Estimates for ideal, clean interfaces

With ML-r2SCAN+rVV10, we obtain for Ta(100) (Im-3m) covered by ZrSi(001) (Cmcm) an interface separation energy of 3.4 J/m2. Calculations on Co2MnSn(110) (Fm-3m) covered by PrMg2(111) (Fd-3m) with ML-r2SCAN+rVV10 yield an interface separation energy of 2.6 J/m2. With ML-r2SCAN+rVV10, we obtain for V3Si(100) (Pm-3n) covered by TaRu(101) (P4/mmm) an interface separation energy of 4.7 J/m2. With ML-r2SCAN+rVV10, we obtain for Cmcm YGe3(010) on R-3m Bi3Se4(0001) an interface separation energy of 2.1 J/m2. Calculations on P4/nmm LiOH(001) on Ibam Ba2ZnSb2(010) with ML-r2SCAN+rVV10 yield an interface separation energy of 0.5 J/m2. Calculations on MgBr2(0001) (P-3m1) covered by MoP(10-11) (P-6m2) with ML-r2SCAN+rVV10 (remark: this method failed a lab check: work of separation) yield an interface separation energy of 0.4 J/m2. Calculations on Y2BiO2(001) (I4/mmm) covered by CoSi(110) (P2_13) with ML-r2SCAN+rVV10 yield an interface separation energy of 2.6 J/m2. With ML-r2SCAN+rVV10, we obtain for YRh2(100) (Fd-3m) covered by Ni(100) (Fm-3m) an interface separation energy of 3.5 J/m2. Calculations on Cu2ZnGeS4(001) (I-42m) covered by HfSi(210) (Pnma) with ML-r2SCAN+rVV10 (remark: this method failed a lab check: work of separation) yield an interface separation energy of 1.5 J/m2. Calculations on Ta(110) in contact with Ta3N5(011) with ML-r2SCAN+rVV10 (remark: this method failed its lab check) yield a work of interfacial separation per unit area of 2.9 J/m2. With ML-r2SCAN+rVV10, we obtain for Nb3B4(101) (Immm) covered by Pt(111) (Fm-3m) an interface separation energy of 5.2 J/m2. With ML-r2SCAN+rVV10, we obtain for LiOH(001) (P4/nmm) covered by ZrRh3(100) (Pm-3m) (remark: this method failed a lab check: work of separation) an interface separation energy of 0.7 J/m2. Calculations on AgAlSe2(101) (I-42d) covered by SrS(100) (Fm-3m) with ML-r2SCAN+rVV10 yield an interface separation energy of 0.6 J/m2. With ML-r2SCAN+rVV10, we obtain for BiSe2(10-1) (C2/m) covered by TiRe(100) (Pm-3m) (remark: this method failed a lab check: work of separation) an interface separation energy of 3.4 J/m2. Calculations on P4132 Ta3Al2C(100) on Fm-3m Pt(100) with ML-r2SCAN+rVV10 yield an interface separation energy of 5.5 J/m2. With ML-r2SCAN+rVV10, we obtain for Zr5Te6(11-20) (P-3m1) covered by TiSi(110) (Pnma) an interface separation energy of 1.7 J/m2. Calculations on RuAl(110) in contact with Ni2Si(210) with ML-r2SCAN+rVV10 (remark: this method has passed no lab check, and failed one on pairs that react) yield a work of interfacial separation per unit area of 4.1 J/m2. Calculations on PtSn(10-11) (P6_3/mmc) covered by V(110) (Im-3m) with ML-r2SCAN+rVV10 yield an interface separation energy of 3.7 J/m2. Calculations on P21/m Pt6Si5(001) on I4/mmm TiAl3(101) with ML-r2SCAN+rVV10 yield an interface separation energy of 3.8 J/m2. With ML-r2SCAN+rVV10, we obtain for Ia-3 Pr2O3(110) on F-43m SiGe(110) an interface separation energy of 1.8 J/m2. With ML-r2SCAN+rVV10, we obtain for Ba(110) in contact with N-terminated Ti3AlN(111) (remark: this method has passed no lab check, and failed one on pairs that react) a work of interfacial separation per unit area of 1.8 J/m2. Calculations on Fm-3m Ag(111) on Fd-3m LaRu2(110) with ML-r2SCAN+rVV10 yield an interface separation energy of 2.4 J/m2. With ML-r2SCAN+rVV10, we obtain for SrF2(111) (Fm-3m) covered by Al(111) (Fm-3m) (remark: this method failed a lab check: work of separation) an interface separation energy of 0.5 J/m2. Calculations on Pm-3m VIr3(100) on Fd-3m LaRu2(110) with ML-r2SCAN+rVV10 yield an interface separation energy of 5 J/m2. Calculations on La2O2Te(103) (I4/mmm) covered by PbS(110) (Fm-3m) with ML-r2SCAN+rVV10 yield an interface separation energy of 0.6 J/m2. Calculations on CsO(010) (Immm) covered by TiSi2(111) (Fddd) with ML-r2SCAN+rVV10 (remark: this method failed a lab check: work of separation) yield an interface separation energy of 1.1 J/m2. Calculations on TiTe2(0001) (P-3m1) covered by Nb5B6(010) (Cmmm) with ML-r2SCAN+rVV10 yield an interface separation energy of 2.2 J/m2. With ML-r2SCAN+rVV10, we obtain for BiOCl(001) (P4/nmm) covered by YI3(0001) (R-3) an interface separation energy of 0.2 J/m2. With ML-r2SCAN+rVV10, we obtain for YF3(010) (Pnma) covered by TiO2(110) (P4_2/mnm) an interface separation energy of 0.9 J/m2. Calculations on R-3m Bi2Te3(0001) on P63/mmc MoS2(0001) with ML-r2SCAN+rVV10 yield an interface separation energy of 0.3 J/m2. With ML-r2SCAN+rVV10, we obtain for ScNbO4(010) (P2/c) covered by BiGaO3(100) (Pcca) an interface separation energy of 1.4 J/m2. With ML-r2SCAN+rVV10, we obtain for MoO2(010) (P2_1/c) covered by Pd(111) (Fm-3m) an interface separation energy of 1.8 J/m2.